Surrogate-model predictions for materials that may not exist (not calculations).

We ran ML-hybrid DFT (HSE06) on amorphous Ge33Si5Se62 (remark: a learned potential made the glass) and found that its estimated electronic gap not counting tail states is 2.16 eV.

We ran ML-hybrid DFT (HSE06) on amorphous Ge38Ga12Si50 (remark: a learned potential made the glass) and found that its estimated electronic gap not counting tail states is 1.90 eV.

We ran ML-hybrid DFT (HSE06) on amorphous La59Mg30Si11 oxide (remark: a learned potential made the glass) and found that its estimated band gap (tail states included) is 4.91 eV.

When amorphous Te81Se15Si4 is calculated with ML-r2SCAN+D3 (remark: a learned potential made the glass), the estimated electronic gap not counting tail states is 0.92 eV.

When amorphous S55As29Te16 is calculated with ML-hybrid DFT (HSE06) (remark: a learned potential made the glass), the estimated electronic gap not counting tail states is 2.16 eV.

We ran ML-hybrid DFT (HSE06) on amorphous Si50S45Ga5 (remark: a learned potential made the glass) and found that its estimated electronic gap not counting tail states is 2.45 eV.

When amorphous SiO2-TiO2-La2O3-Y2O3 (23.8 mol% TiO2, 9.5 mol% La2O3 and 9.5 mol% Y2O3, balance SiO2) is calculated with ML-hybrid DFT (HSE06) (remark: a learned potential made the glass), the estimated band gap (tail states included) is 4.79 eV.

When amorphous Sb63Al21As16 is calculated with ML-r2SCAN+D3 (remark: a learned potential made the glass), the estimated electronic gap not counting tail states is 1.32 eV.

We ran ML-hybrid DFT (HSE06) on amorphous Al40Si31Ta29 oxide (remark: a learned potential made the glass) and found that its estimated band gap (tail states included) is 4.94 eV.

We ran ML-hybrid DFT (HSE06) on amorphous Al0.43Si0.3Ta0.27OxNy (N/(N+O) = 0.29) (remark: a learned potential made the glass) and found that its estimated band gap (tail states included) is 3.68 eV.

When amorphous Si53Ta47 oxide is calculated with ML-DFT (r2SCAN) (remark: a learned potential made the glass), the estimated band gap (tail states included) is 4.01 eV.

We ran ML-r2SCAN+D3 on amorphous S51As25Ge24 (remark: a learned potential made the glass) and found that its estimated electronic gap not counting tail states is 1.90 eV.